WOF4 (I4) by ML-r2SCAN+rVV10 (remark: without LO-TO splitting) → ω_max(Γ) 994 1/cm